# Output of a DFT surrogate for possibly hypothetical materials

Within ML-r²SCAN+rVV10, amorphous Ge41Si21Se38 (remark: a learned potential made the glass) is found to have a Young's modulus of 46 GPa.

Ta4Co2N (space group Fd-3m, No. 227) was studied in ML-r²SCAN, quasi-harmonic to first order, where its r²SCAN orientation-averaged coefficient of linear thermal expansion at 300 K equals 6 ppm/°C.

Co2AgZn3(131) surface (space group Cmmm, No. 65) was studied in ML-r2SCAN, where its surface energy σ equals 1.4 J/m^2.

KMn3AlO8 (space group Cm, No. 8) was studied in ML-r²SCAN+U, where its conduction-band effective mass equals 6 m0.

Fe3NbO8 (space group I4/m, No. 87) was studied in ML-r²SCAN+U, where its K0 equals 141 GPa.

Within ML-r2SCAN, Ca2LaCd3 (space group Fm-3m, No. 225) is found to have a K0 of 39 GPa.

Within ML-r2SCAN, Mg2Rh3Si (space group R-3m, No. 166) is found to have a predicted E_gap of 0.0 eV.

the AlAsP (P content 62.5%)/In0.5625Al0.125Ga0.3125P heterojunction on a (001) GaAs substrate was studied in ML-HSE06 + SOC (remark: this method failed a lab check), where its hole barrier from AlAs0.375P0.625 into In0.5625Al0.125Ga0.3125P equals -0.2 eV.